Surrogate-model predictions for real and hypothetical materials.

[ML-r2SCAN] BaCuAgGe2 [I-4m2]: daylight transmission at 10 nm thickness = 35.2 %
[ML-r2SCAN] Li₃Mg₄In [R-3m]: daylight transmission at 10 nm thickness = 18.9 %
[ML-r2SCAN] Zr₃Bi₃Te₄S₃ [P4/mmm]: daylight transmission at 10 nm thickness = 30.6 %
[ML-r2SCAN] Y₂RhIr₃Ga₄ [P-4m2]: daylight transmission at 10 nm thickness = 22.5 %
[ML-r2SCAN] Hf₂Mg₆Al₆Pd₅Pt₅ [P4mm]: daylight transmission at 10 nm thickness = 32.1 %
[ML-r2SCAN] NiZnGe₂ [Cmcm]: daylight transmission at 10 nm thickness = 14.9 %
[ML-r2SCAN] MgNbRh₂Al [I-4m2]: daylight transmission at 10 nm thickness = 19.1 %
[ML-r2SCAN+rVV10] NiZrSe₅ [Cmcm]: daylight transmission at 10 nm thickness = 38.2 %
[ML-r2SCAN] Na6NbSn4Mo7Pd2 [Fd-3m]: daylight transmission at 10 nm thickness = 17.5 %
[ML-r2SCAN] La₄Sc₂Ti₂C₅N₅ [Cm]: daylight transmission at 10 nm thickness = 48.2 %
[ML-r2SCAN] V₂Ni₅Ir₂ [P-1]: daylight transmission at 10 nm thickness = 9.5 %
[ML-r2SCAN] Al2Ti2In [C2/m]: daylight transmission at 10 nm thickness = 22.1 %